Q: What does ML-DFT-r2SCAN give for TaAuIr2 (space group Pmmn)?
A: The shear modulus of elasticity is 90 GPa.